| formula | space group | case | functional | remark | result |
|---|---|---|---|---|---|
| a-LaMg (atomic ratio La:Mg = 55:45) | - | - | ML-r2SCAN | a learned potential made the glass | E_form 0.02 eV/atom |
| LaGa3Ag2Ir2 | P1 | - | ML-r2SCAN | - | bulk resistivity at room temperature 38.0 μΩ-cm |
| non-crystalline Hf–P–Nb–O (15.1 at.% Hf, 14.1 at.% P, 1.5 at.% Nb and 69.3 at.% O) | - | - | ML-r2SCAN | a learned potential made the glass | DC dielectric constant 9.6 |
| Al0.6875Ga0.3125As0.375Sb0.625–InAlAs (In fraction 0.1875) heterointerface, pseudomorphic on InP(110) | - | - | ML-HSE06+SOC | this method failed a lab check | barrier height for holes going from Al0.6875Ga0.3125As0.375Sb0.625 to In0.1875Al0.8125As 0.64 eV |
| Ca8Hf3Sc3Pd2Ru6 | P4/mmm | - | ML-r2SCAN | - | plasma frequency 2.84 eV |
| KTaN2 | Pna2_1 | - | ML-r2SCAN | - | estimated energy band gap 2.99 eV |
| SrSnTeO6 | P312 | substitutional aluminum on the tin site (Al_Sn) | ML-DD-RSH-CAM | further charges may be stable | (0/1-) acceptor level above the valence band 2.92 eV |
| AlIn2Ga9P12 | Pnma | at 300 K | ML-r2SCAN | - | lattice thermal conductivity κl in the absence of isotopic disorder 36 W/m-K |
| SnN2S2 | C2/m | - | ML-r2SCAN+rVV10 | - | electron effective mass m* 0.60 m_0 |
| RuSb2(010) on a bcc W(110) substrate | - | - | ML-r2SCAN+rVV10 | this method failed a lab check | work of separation W_sep 2.96 J/m2 |
| Ba9Li2Bi3P9 | P1 | - | ML-r2SCAN | - | isotopically pure average lattice thermal conductivity at 300 K (r2SCAN, BTE) 0.90 W/m-K |
| 1:2 ordered perovskite Ba3MgNb2O9 | - | barium-on-magnesium antisite (Ba_Mg), in the growth that favours it most | ML-r2SCAN with HSE06 band edges | further charges may be stable | energy of defect formation with the Fermi level at the gap centre 4.04 eV |